Estimated by a model fitted to DFT

ML-predicted r2SCAN+rVV10 gives Fm-3m Ir(100) on I4/mcm TlInSe2(110) (remark: this method failed a lab check: work of separation) a separation work of 2.33 J/m^2. ML-predicted r2SCAN+rVV10 predicts that a film of hexagonal CuS(0001) on cubic C(111) (remark: this method failed a lab check: work of separation) has a separation work of 2.66 J/m^2. ML-predicted r2SCAN+rVV10 gives a film of L12 ScRh$_3$(100) on hexagonal BN(0001) (remark: this method failed a lab check: work of separation) a separation work of 0.86 J/m^2. ML-predicted r2SCAN+rVV10 predicts that P63/mmc V2AlC(10-10) on Fm-3m ScSb(100) has a separation work of 1.21 J/m^2. ML-predicted r2SCAN+rVV10 predicts that a Cu$_3$Au(111)/Ta$_2$C(01$\bar{1}$1) (anti-CdI2 type) stack (remark: this method has passed no lab check, and failed one on pairs that react) has an ideal work of separation (W$_{sep}$) of 3.13 J/m^2. ML-predicted r2SCAN+rVV10 gives Pnma ZrGe(010) on Pnma PtSi(011) a separation work of 2.8 J/m^2. ML-predicted r2SCAN+rVV10 gives Pnma ZrGe(010) on P42/mnm V8N(100) a separation work of 3.97 J/m^2. ML-predicted r2SCAN+rVV10 predicts that a film of hexagonal NiAs(10$\bar{1}$1) on α-SrBr$_2$(100) (remark: this method failed a lab check: work of separation) has a separation work of 0.77 J/m^2. ML-predicted r2SCAN+rVV10 gives a film of tetragonal Ba$_2$ZrO$_4$(001) on tetragonal SnO(001) a separation work of 0.27 J/m^2. ML-predicted r2SCAN+rVV10 gives a film of cubic Ca(110) on monoclinic NbAs$_2$(001) a separation work of 3.36 J/m^2. ML-predicted r2SCAN+rVV10 gives a film of bcc W(110) on rhombohedral RbTmO$_2$(10$\bar{1}$4) (remark: this method failed a lab check: work of separation) a separation work of 1.35 J/m^2. ML-predicted r2SCAN+rVV10 predicts that a film of bcc Na(110) on cubic Mo$_3$Si(110) has a separation work of 1.51 J/m^2. ML-predicted r2SCAN+rVV10 gives Pnnm CrB4(001) on Pcca BiGaO3(010) (remark: this method failed a lab check: work of separation) a separation work of 0.96 J/m^2. ML-predicted r2SCAN+rVV10 gives P6/mmm SrPd5(10-10) on Pnma Cr3C2(001) a separation work of 4.01 J/m^2. ML-predicted r2SCAN+rVV10 predicts that a film of aragonite-type LaBO$_3$(101) on 4H SiC(11$\bar{2}$0) has a separation work of 1.09 J/m^2. ML-predicted r2SCAN+rVV10 predicts that Fm-3m Rh(110) on Fm-3m YB12(111) has a separation work of 5.38 J/m^2. ML-predicted r2SCAN+rVV10 gives a film of WC-type MoP(0001) on orthorhombic Bi$_2$GeO$_5$(110) (remark: this method failed a lab check: work of separation) a separation work of 2.2 J/m^2. ML-predicted r2SCAN+rVV10 predicts that a film of tetragonal TiAl(001) on cubic CdF$_2$(111) (remark: this method failed a lab check: work of separation) has a separation work of 2.3 J/m^2. ML-predicted r2SCAN+rVV10 predicts that a film of orthorhombic Sb$_2$Se$_3$(100) on rock-salt LiF(100) has a separation work of 0.2 J/m^2. ML-predicted r2SCAN+rVV10 predicts that Ccce AuSn4(010) on Fm-3m NaI(110) (remark: this method failed a lab check: work of separation) has a separation work of 0.29 J/m^2. ML-predicted r2SCAN+rVV10 gives a film of rhombohedral NaInSe$_2$(10$\bar{1}$4) on cubic SrZrO$_3$(100) a separation work of 1.2 J/m^2. ML-predicted r2SCAN+rVV10 predicts that a film of orthorhombic ThSe$_2$(101) on rhombohedral RbLuSe$_2$(10$\bar{1}$4) has a separation work of 0.45 J/m^2. ML-predicted r2SCAN+rVV10 predicts that a film of hexagonal La(0001) on cubic HoTl(100) has a separation work of 2.26 J/m^2. ML-predicted r2SCAN+rVV10 predicts that a film of cubic LaSe(100) on cubic ZrN(100) has a separation work of 0.96 J/m^2. ML-predicted r2SCAN+rVV10 predicts that Fddd TiSi2(001) on Pm-3m SrTl(110) has a separation work of 1.67 J/m^2. ML-predicted r2SCAN+rVV10 gives a film of rock-salt NdSb(100) on bcc Mo(110) a separation work of 2.44 J/m^2. ML-predicted r2SCAN+rVV10 gives Pm-3m TbMg(100) on I-42d CuGaSe2(101) (remark: this method failed a lab check: work of separation) a separation work of 2.77 J/m^2. ML-predicted r2SCAN+rVV10 gives a film of monoclinic ZrTe$_3$(001) on fcc Ag(111) a separation work of 0.95 J/m^2. ML-predicted r2SCAN+rVV10 gives a film of AlB2-type ThNi$_2$(10$\bar{1}$0) on orthorhombic W$_2$C(010) a separation work of 5.19 J/m^2. ML-predicted r2SCAN+rVV10 predicts that Fd-3m MgRh2O4(100) on Fm-3m NaBr(100) has a separation work of 1.1 J/m^2. ML-predicted r2SCAN+rVV10 gives a Nb(110)/SrO(001) (rock salt type) stack (remark: this method failed a lab check: a work of adhesion's change between two substrates) an ideal work of separation (W$_{sep}$) of 1.29 J/m^2. ML-predicted r2SCAN+rVV10 gives a film of orthorhombic TiGe$_2$(111) on tetragonal PtS(101) (remark: this method failed a lab check: work of separation) a separation work of 1.68 J/m^2.